Compound & Symmetry & System & Functional & Remark & Result \\
\hline
F6K2Re & P-3m1, trigonal & - & ML-HSE06 & - & ion-clamped dielectric constant 2.20 \\
TlGdGeS4 & C2/c & - & ML-r2SCAN+rVV10 & - & effective mass of a hole (m*h) 1.06 m_0 \\
wurtzite-derived N4WZn3 & - & vanadium substitutional on Zn & ML-r2SCAN with HSE06 band edges & further charges may be stable & (+/0) CTL above the VBM 2.67 eV \\
Al4GeO8 & C2/m & (001) surface & ML-r2SCAN+rVV10 & - & E_vac − E_VBM 7.47 eV \\
Al3V8GaO4 & P1 & - & ML-r2SCAN & - & estimated bandgap energy 0.00 eV \\
Cu3P7Si & P2_1/m, monoclinic & - & ML-r2SCAN & - & average electron effective mass 0.42 m_0 \\
MnV(AsO4)2F2 & P-1 & - & ML-r2SCAN+U and HSE06 & - & εs 15.7 \\
amorphous Si93Ti7 oxynitride with 15% N & - & - & ML-r2SCAN & a learned potential made the glass & estimated energy gap including band tails 2.50 eV \\
B-doped Ni at 550 K & - & - & ML-r2SCAN & - & grain boundary segregation free energy -1.63 eV \\
CaN2Ti & R-3m, rhombohedral & at 300 K & ML-r2SCAN & - & isotopically pure lattice thermal conductivity 5.8 W m⁻¹ K⁻¹ \\
Pb2ZrTiO6(110) [perovskite (100)] with a P2O5(100) overlayer & - & - & ML-r2SCAN+rVV10 with HSE06 band edges & - & VBM of P2O5 relative to Pb2ZrTiO6 -5.56 eV \\
amorphous 47.1Nb2O5·52.9HfO2 & - & - & ML-r2SCAN & a learned potential made the glass & static relative permittivity εr 20.5 \\